{"formula": "cobalt tetrafluoride", "sg": "P2_1/c, monoclinic", "case": "for T = 300 K", "xc": "ML-r2SCAN", "median mean free path of heat-carrying phonons [nm]": 10}
{"formula": "RbTlSiTe2S", "sg": "C2/m, monoclinic", "xc": "ML-r²SCAN+rVV10 and r²SCAN", "frequency of the strongest IR mode [cm^-1]": 471}
{"formula": "ZnMg3(SbO3)4", "sg": "C2, monoclinic", "case": "for T = 300 K", "xc": "ML-r2SCAN", "median phonon scattering time for heat-carrying modes [ps]": 15}
{"formula": "titanium triselenide", "sg": "P2_1/m, monoclinic", "case": "hydrogen substitutional on selenium (H_{Se}), in the growth environment that most promotes this defect", "xc": "ML-r²SCAN+rVV10 with HSE06 band edges", "remark": "further charges may be stable", "formation energy (charge 0, Fermi level at VBM) [eV]": 1.9}
{"formula": "C10H6AgNO2", "sg": "C2/c, monoclinic", "xc": "ML-r²SCAN+rVV10 shifted to the HSE06 gap", "birefringence in the long-wavelength limit": 0.4}
{"formula": "BaSbO3", "sg": "P2_1/c, monoclinic", "xc": "ML-r2SCAN", "hole density-of-states effective mass [m_0]": 1.5}
{"formula": "Ta5Zn3", "sg": "R3", "xc": "ML-r2SCAN", "L* value": 79}
{"formula": "CdCoSnF6", "sg": "P312, trigonal", "xc": "ML-r²SCAN+U shifted to the HSE06 gap", "absorption threshold for vertical transitions at α = 1 μm⁻¹ [eV]": 4.5}